# Properties predicted by machine learning for possibly hypothetical materials (not simulated directly)

Within ML-r2SCAN meta-GGA, NbHf3Pt4 (I4/mmm) is found to have an unscreened Drude plasma energy of 4.9 eV.

Y3IrS2 (Pmmn) was studied in ML-r²SCAN+rVV10, where its unscreened Drude plasma energy equals 2.9 eV.

Within ML-r2SCAN meta-GGA, MoISi (P-62m) is found to have an unscreened Drude plasma energy of 2.2 eV.

Within ML-r2SCAN meta-GGA, SrCaRu2Pd4 (Pm) is found to have an unscreened Drude plasma energy of 3.3 eV.